# Surrogate-model predictions for known or invented materials (not simulated directly)

Na6Si10O23 in Amm2, No. 38 by ML-r2SCAN meta-GGA → E_coh 5.86 eV/atom
Fr2SnSi3O9 in P63/m, No. 176 by ML-r2SCAN shifted to the HSE06 gap → photon energy hν at the 10 per micron onset of direct absorption 7.24 eV
Sr2TiWO6 in P-1, No. 2 by ML-r2SCAN+U → m_dh* 6.0 m0
F-43m BN (110) grown on R-3m CaGa2As2 (10-14) by ML-r2SCAN+rVV10 → shortest nearest-neighbour distance across the interface 2.25 Å